## Ni1 Ti3 (space group Fm-3m, No. 225), single Ti ↔ Ni site swap, charge: 0
ML-DFT (r2SCAN) results
site-exchange energy for two neighboring atoms: 0.84 eV

## Cs2CuO2 (space group P6/mmm), Cu and Cs on each other's sites, charge: 0
ML-r²SCAN+U results
site-exchange energy for two neighboring atoms: 2.59 eV

## P3 Te4 (space group Cmcm, No. 63), single P ↔ Te site swap, charge: 0
ML-DFT (r2SCAN) results
site-exchange energy for two neighboring atoms: 0.62 eV

## Na2NbF6 (space group P-31m), Na and Nb on each other's sites, charge: 0
ML-DFT (r2SCAN) results
site-exchange energy for two neighboring atoms: 3.67 eV

## Ni1 Pt1 Th2 (space group P2_1/m, No. 11), single Ni ↔ Pt site swap, charge: 0
ML-DFT (r2SCAN) results
site-exchange energy for two neighboring atoms: 0.24 eV

## Bi3 Ca3 K1 Mg19 Sb12 (space group P4/mmm, No. 123), single K ↔ Mg site swap, charge: 0
ML-DFT (r2SCAN) results
site-exchange energy for two neighboring atoms: 1.51 eV

## Ag1 Mg1 Y1 (space group P-62m, No. 189), single Ag ↔ Mg site swap, charge: 0
ML-DFT (r2SCAN) results
site-exchange energy for two neighboring atoms: 0.63 eV

## V5Ge3Bi (space group P63/mcm), Bi and Ge on each other's sites, charge: 0
ML-DFT (r2SCAN) results
site-exchange energy for two neighboring atoms: 1.45 eV

## MgHg4S5 (space group I-4m2), Hg and Mg on each other's sites, charge: 0
ML-r²SCAN+rVV10 results
site-exchange energy for two neighboring atoms: -0.06 eV

## In1 Pd2 Ti1 (space group Fm-3m, No. 225), single Pd ↔ Ti site swap, charge: 0
ML-DFT (r2SCAN) results
site-exchange energy for two neighboring atoms: 0.68 eV

## Ga4 La2 Pd3 Zn1 (space group P-4m2, No. 115), single Ga ↔ Zn site swap, charge: 0
ML-DFT (r2SCAN) results
site-exchange energy for two neighboring atoms: -0.12 eV

## Fe2Se3 (space group P-3m1), Fe and Se on each other's sites, charge: 0
ML-DFT (r2SCAN) results
site-exchange energy for two neighboring atoms: 3.67 eV

## Al1 P2 Tl1 (space group I-42d, No. 122), single Tl ↔ Al site swap, charge: 0
ML-DFT (r2SCAN) results
site-exchange energy for two neighboring atoms: 0.41 eV

## Nb1 P1 V1 (space group Pnma, No. 62), single V ↔ Nb site swap, charge: 0
ML-DFT (r2SCAN) results
site-exchange energy for two neighboring atoms: 0.95 eV

## shandite-type Rh3In2S2, single In ↔ Rh site swap, charge: 0
ML-DFT (r2SCAN) results
site-exchange energy for two neighboring atoms: 3.23 eV

## Si16 W1 (space group Cmcm, No. 63), single W ↔ Si site swap, charge: 0
ML-DFT (r2SCAN) results
site-exchange energy for two neighboring atoms: 3.37 eV

## RbMg2Cl5 (space group I4/mcm), Rb and Mg on each other's sites, charge: 0
ML-r²SCAN+rVV10 results
site-exchange energy for two neighboring atoms: 2.05 eV

## Ca3 Nd8 O21 Sm4 (space group Pmmn, No. 59), single Ca ↔ Nd site swap, charge: 0
ML-DFT (r2SCAN) results
site-exchange energy for two neighboring atoms: 0.25 eV

## TaN (space group P-6m2), N and Ta on each other's sites, charge: 0
ML-DFT (r2SCAN) results
site-exchange energy for two neighboring atoms: 15.04 eV

## Bi4 O12 Zr3 (space group P-1, No. 2), single Bi ↔ Zr site swap, charge: 0
ML-DFT (r2SCAN) results
site-exchange energy for two neighboring atoms: 1.23 eV

## Au9 Pt3 Zr4 (space group Cmmm, No. 65), single Au ↔ Zr site swap, charge: 0
ML-DFT (r2SCAN) results
site-exchange energy for two neighboring atoms: 1.32 eV

## Pt9 Sr2 V1 (space group Pm, No. 6), single Sr ↔ V site swap, charge: 0
ML-DFT (r2SCAN) results
site-exchange energy for two neighboring atoms: 2.17 eV

## CrFeNi2 (space group I4/mmm), Fe and Ni on each other's sites, charge: 0
ML-DFT (r2SCAN) results
site-exchange energy for two neighboring atoms: 0.16 eV

## Ca1 Cu2 O6 Pr2 (space group I4/mmm, No. 139), single Ca ↔ Pr site swap, charge: 0
ML-DFT (r2SCAN) results
site-exchange energy for two neighboring atoms: 0.59 eV